Neural-network predictions for possibly hypothetical materials:

ML-r2SCAN meta-GGA run on LaCrO4Cl [C2/m, monoclinic] finished: effective mass of electrons = 3.1 mₑ
ML-r2SCAN meta-GGA run on Sc6Sb5F [C2/m, monoclinic], neutral Sb vacancy, Sb-rich growth conditions finished: defect formation enthalpy ΔH_f = 3.25 eV
ML-r2SCAN+rVV10 with HSE06 band edges run on cubic CdTe(110) covered by cubic SiC2N4(100) finished: ΔE_v (SiC2N4 relative to CdTe) = -1.69 eV
ML-r2SCAN meta-GGA run on W2SeTe4 [I-43m, cubic] finished: predicted E_g = 0.83 eV
ML-r2SCAN meta-GGA run on RhIrBi6 [C2/m, monoclinic], (101) surface finished: electron work function = 4.26 eV
ML-r2SCAN+rVV10 with HSE06 band edges run on quartz-type AlAsO4(01-12) covered by monoclinic Nb2O5(100) finished: ΔE_v (Nb2O5 relative to AlAsO4) = 0.92 eV
ML-r2SCAN meta-GGA run on CaLaCuTe3 [Pnma, orthorhombic], (101) surface finished: ionization potential = 4.98 eV
ML-r2SCAN+rVV10 run on ordered Ga0.2In0.8As [Cmc21, orthorhombic], temperature: 300 finished: direction-averaged phonon thermal conductivity of the isotopically pure crystal at room temperature from the Boltzmann transport equation with r2SCAN = 14.4 W/(m K)
ML-r2SCAN meta-GGA run on SrNa2SiF8 [P2/m, monoclinic] finished: m_h = 10.7 mₑ
ML-HSE06 hybrid DFT run on Li2S [P42/mnm] finished: clamped-ion dielectric permittivity ε(∞) = 3.53
ML-r2SCAN meta-GGA run on ordered Zr0.5Ti2.5Al2 [P4/mmm, tetragonal] finished: bulk modulus B_0 = 113 GPa
ML-r2SCAN meta-GGA run on CoIn2 [P-1, triclinic], (01-1) surface finished: surface energy = 0.75 J m-2
ML-r2SCAN with HSE06 band edges run on KAsF6 [R-3m, rhombohedral], Si at the As position (remark: further charges may be stable) finished: ε(-/0) − E_v = 3.73 eV
ML-r2SCAN with hybrid band edges run on 1L WS2 covered by amorphous Al0.8P0.2O1.7 (remark: a learned potential made the glass; this method failed a lab check) finished: conduction band offset (Al0.8P0.2O1.7 minus WS2) = 2.07 eV
ML-r2SCAN meta-GGA run on ZrNiPt [Cmcm, orthorhombic] finished: plasma frequency = 4.01 eV
ML-r2SCAN+U run on YCu3Fe4O12 [Im-3, cubic], (110) surface, from the bulk band edges finished: ionization potential = 6.63 eV
ML-r2SCAN+rVV10 run on ordered BaSn0.5Ge0.5Te2 [P2/m, monoclinic] finished: m_h = 0.78 mₑ
ML-r2SCAN+rVV10 with HSE06 band edges run on hexagonal BaNiO3(10-10) covered by 4H-CdBr2(0001) [4H polytype] finished: ΔE_v (CdBr2 relative to BaNiO3) = -2.19 eV
ML-r2SCAN with HSE06 band edges run on CuAlO2 [R-3m, rhombohedral], Mg at the Cu position, under the most favorable growth conditions for the defect (remark: further charges may be stable) finished: formation energy with the Fermi level at midgap = 3.07 eV
ML-HSE06 + spin-orbit coupling run on InAs1−xPx (x = 0.9375)–Zn0.1875Mg0.8125S0.625Te0.375 heterointerface, (001) orientation, at the in-plane lattice constant of InAs0.125P0.875 (remark: this method failed a lab check) finished: ΔE_v (InAs0.0625P0.9375 relative to Zn0.1875Mg0.8125S0.625Te0.375) = 0.41 eV
an ML model of a dielectric-dependent hybrid + spin-orbit coupling run on β-Al1.25In0.25Ga0.5O3–β-AlInxGa1−xO3 (x = 0.25) heterointerface, (001) orientation, at the in-plane lattice constant of β-Al0.75In0.5Ga0.75O3 (remark: this method failed a lab check) finished: ΔE_c (β-AlIn0.25Ga0.75O3 relative to β-Al1.25In0.25Ga0.5O3) = -0.12 eV
ML-HSE06 hybrid DFT run on Ca4Mg2In2SiSn2Cl22 [P-1, triclinic] finished: predicted E_g = 4.03 eV
an ML model of a dielectric-dependent hybrid + spin-orbit coupling run on β-(AlxGa1−x)2O3 (x = 0.375)–β-AlxIn1−xGaO3 (x = 0.75) heterointerface, (001) orientation, at the in-plane lattice constant of β-Al1.25In0.25Ga0.5O3 (remark: this method failed a lab check) finished: ΔE_c (β-Al0.75In0.25GaO3 relative to β-Al0.75Ga1.25O3) = -0.24 eV
an ML model of a dielectric-dependent hybrid + spin-orbit coupling run on Sr0.5Pb0.5TiO3/NaNbO3 on La0.5Y0.5ScO3(001) (remark: this method failed a lab check) finished: ΔE_c (NaNbO3 relative to Sr0.5Pb0.5TiO3) = -0.33 eV
ML-r2SCAN with HSE06 band edges run on ordered Mg1.5Cd1.5BeS4 [I-42m, tetragonal], Cd-on-S antisite, under the most favorable growth conditions for the defect (remark: further charges may be stable) finished: formation energy with the Fermi level at midgap = 2.33 eV
ML-r2SCAN+rVV10 run on Si8C47H45 glass (at.%, density 1.590 g/cm³) (remark: a learned potential made the glass) finished: energy of formation ΔE_f = 0.11 eV per atom
an ML model of a learned potential run on amorphous Si84Ta16 oxynitride with 12% N finished: mass per unit volume = 3.16 g cm⁻³
ML-r2SCAN meta-GGA run on PdTeO3 [P21/m, monoclinic] finished: m_h = 1.68 mₑ
ML-r2SCAN with HSE06 band edges run on CuGaTeS [Cc, monoclinic], Ge at the Ga position, under the most favorable growth conditions for the defect (remark: further charges may be stable) finished: formation energy with the Fermi level at midgap = 0.88 eV
ML-r2SCAN+rVV10 run on ZrSnW2N6 [P-3, trigonal], (11-21) surface finished: surface energy = 0.93 J m-2
ML-r2SCAN+rVV10 run on Pu3I2Br14Cl6 [P2, monoclinic] finished: effective mass of electrons = 22.8 mₑ
ML-r2SCAN meta-GGA run on Mg2Sc3Zn2CrPd8 [P1, triclinic] finished: plasma frequency = 3.29 eV